Crystal, Symmetry, System, Functional, Remark, Result
amorphous Ge32Sb13S55, -, -, ML-r²SCAN, a learned potential made the glass, static relative permittivity ε_r 15
MnPd3O8, R-3m, "(0001) surface, from the bulk band edges", ML-HSE06, -, valence band maximum below the vacuum level 8.6 eV
ordered Hg0.5Zn0.5Te, "R3m, #160", -, ML-HSE06+D3, -, static k value 14
InAs1−xPx (x = 0.9375)/InxAl1−xAs (x = 0.4375) interface (substrate: In0.75Al0.25As(001)), -, -, ML-HSE06 + SOC, this method failed a lab check, valence band offset of the first layer with respect to the second layer -0.1 eV
ZnNi2Ge3, "P-4m2, #115", (001) facet, ML-r²SCAN, -, E_vac − E_F 4.5 eV
HfMg2O4, "Imma, #74", -, ML-r²SCAN, -, r2SCAN high-frequency relative permittivity 3.3
1T'-MoTe2(001) on top of orthorhombic Sc2Se3(001), -, -, ML-r²SCAN+rVV10, this method failed a lab check, work of separation (WoS) 0.3 J/m²
Ca3ZrZn3Sb9Au30, "Cm, #8", -, ML-r²SCAN, -, plasma frequency ω_p 3.1 eV
Ga3AgPd4Ca2, "P-4m2, #115", -, "ML-r²SCAN, quasi-harmonic to first order", -, direction-averaged linear expansion coefficient α_L(300 K) computed with the r2SCAN functional 15 10⁻⁶/K
Ti3ScB7C3, "R-3c, #167", -, ML-r²SCAN, -, plasma frequency ω_p 3.5 eV
BiPaSm2K2Te8, "P-3m1, #164", -, ML-r²SCAN+rVV10, without LO-TO splitting, maximum zone-center phonon frequency (no LO-TO splitting) 170 cm^-1
HfInScS5, "I4_1/amd, #141", -, ML-HSE06, -, predicted E_gap 1.8 eV
hexagonal MnTe(10-12) covered by C15 NdMg2(100), -, -, ML-r²SCAN+rVV10 with HSE06 band edges, this method failed a lab check; 4f levels left out, Schottky barrier to the conduction band 0.4 eV
Pb21GaSr7SeS28, "I-43m, #217", -, ML-r²SCAN, -, formation enthalpy -1.1 eV/atom
"amorphous Ge–Si–As–Te–Se (29 at.% Ge, 25 at.% Si, 11 at.% As, 25 at.% Te and 10 at.% Se)", -, -, ML-r²SCAN+D3, a learned potential made the glass, energy of formation 0.0 eV/atom
amorphous Ta49Te44Ti7 oxide, -, -, ML-r²SCAN+rVV10, a learned potential made the glass, formation energy E_f -2.3 eV/atom